Ba$_3$CeVSe$_4$S$_2$ [P1]
functional: ML-r2SCAN+rVV10
effective mass of a hole (m*$_h$): 13.3 m0